{"formula": "monoclinic Al3Si2Zn2", "sg": "C2/m", "xc": "ML-r2SCAN meta-GGA", "width of the hyperbolic frequency range [eV]": 0.000}